Estimates, from a fitted model

# ML-estimated fundamental band gap [eV]; ML-estimated Young modulus [GPa]; ML-estimated volume per atom [Å³]
CuSb0.95Y0.05S2 | 1.38, 66, 20.7
Na3Ca2B3H2O9 | 6.03, 74, 11.05
Nd0.1Pr0.9B3O6 | 6.66, 152, 10.38
KRb3Fe6Bi4O17 | 1.97, 91, 15.12
GeCdPdS4 | 1.93, 47.7, 22.3
B2CoTiO6 | 2.55, 213, 9.17
Mg3TeO6 | 4.56, 205, 10.71
SrSn2Ir4S4 | 1.07, 156, 18.79